Estimated by a model fitted to DFT

Crystal; Symmetry; System; Theory; Remark; Result
monoclinic ZrO2; P21/c; vanadium in an interstitial position adjacent to Mo incorporated on the Zr sublattice; surrogate hybrid DFT (HSE06); shallow levels aren't counted; trap level Et − Ev (5+/4+) 1.92 eV
β-Ga2O3; C2/m; Cl in an interstitial position adjacent to Zn incorporated on the Ga sublattice; ML-predicted hybrid DFT (HSE06); shallow levels aren't counted; trap level Et − Ev (−/2−) 4.03 eV
4H-SiC; P63mc; Y incorporated on the Si sublattice adjacent to F incorporated on the C sublattice; surrogate hybrid DFT (HSE06); -; pair binding energy for F_C^{3+} + Y_Si^{-} -> (F_C-Y_Si)^{2+} (positive = bound) 3.29 eV
monoclinic HfO2; -; vanadium in an interstitial position adjacent to Lu incorporated on the Hf sublattice; ML-estimated hybrid DFT (HSE06); -; pair binding energy for Lu_Hf^{-} + vanadium_i^{+} -> (Lu_Hf-vanadium_i)^{0} (positive = bound) 0.46 eV
zinc-blende GaAs; F-43m; S on As's site next to Ta on Ga's site; ML-estimated hybrid DFT (HSE06); -; pair binding energy for S_As^{+} + Ta_Ga^{+} -> (S_As-Ta_Ga)^{2+} (positive = bound) -0.24 eV
LiTaO3; R3c; interstitial Pt (Pt_i) diffusion, rhombohedral, 2+ charge state; ML-DFT (r2SCAN); -; migration barrier 2.07 eV
wurtzite AlN; P63mc; Cl in an interstitial position adjacent to S incorporated on the N sublattice; estimated hybrid DFT (HSE06); -; pair binding energy for Fermi level at the conduction band minimum (positive = bound) 0.54 eV
Al2O3; C2/m; interstitial F (F_i) diffusion, θ-phase, 1+ charge state; estimated DFT (r2SCAN); -; migration barrier 1.35 eV
α-quartz SiO2; P3221; Al on Si's site next to K on Si's site; estimated hybrid DFT (HSE06); shallow levels aren't counted; trap level Et − Ev (−/2−) 2.76 eV
AlAs; F-43m; vacancy-mediated Ga diffusion on the As sublattice, zinc-blende, 1+ charge state; surrogate DFT (r2SCAN); -; migration barrier 2.45 eV
Si2N2O; Cmc21; interstitial vanadium diffusion, orthorhombic, neutral charge state; surrogate DFT (r2SCAN); -; migration barrier 0.77 eV
wurtzite GaN; -; Ga interstitial adjacent to Ge incorporated on the Ga sublattice; ML-hybrid DFT (HSE06); shallow levels aren't counted; trap depth Ec − Et (4+/2+) 1.85 eV